formula & symmetry & method & remark & result \\
\hline
Al$_6$Fe$_4$PdRh & C2/m, No. 12 & ML-DFT (r2SCAN) & - & modulus of rigidity (G) 85 GPa \\
amorphous SiO$_2$/HfO$_2$ interface with 3.6×10¹⁴ zirconium atoms per cm² added as an oxide layer & - & ML-DFT (r2SCAN) & a learned potential made the glass; this method failed a lab check; the HfO2 is largely crystalline & ΔV$_{th}$ -0.091 V \\
Al$_2$O$_3$–La$_2$O$_3$–Sc$_2$O$_3$–ZrO$_2$ glass (31.4 mol% Al$_2$O$_3$, 20.3 mol% La$_2$O$_3$, 17.8 mol% Sc$_2$O$_3$, 30.5 mol% ZrO$_2$) & - & ML-r²SCAN+rVV10 & a learned potential made the glass & formation energy per atom -3.57 eV per atom \\
barium uranate & Pbcm, No. 57 & ML-DFT (r2SCAN) & - & m$_e$* 23.3 mₑ \\
Cu3Ni4TaO12 & Cm & ML-hybrid DFT (HSE06) & - & estimated VBM–CBM gap 0.15 eV \\
ZnInHfN3 & P21 & ML-hybrid DFT (HSE06) & - & estimated VBM–CBM gap 2.69 eV \\
HoFeNi2Ge2 & P63/mmc & ML-DFT (r2SCAN) & 4f levels left out & estimated VBM–CBM gap 0.00 eV \\
Zr$_2$Ni(211)/AgInS$_2$(110) interface & - & ML-r²SCAN+rVV10 & this method failed a lab check & interface separation energy 2.77 J m-2 \\